1. MoRh2Br2 (C2/m): ML-r²SCAN + SOC valence spin splitting 0.00 meV